monoclinic Ag₂ZnSiSe₂S₂ in C2, silicon vacancy, optimal growth conditions for forming the defect
functional: ML-r2SCAN with HSE06 band edges
remark: further charges may be stable
formation energy with Fermi level in mid gap: 2.5 eV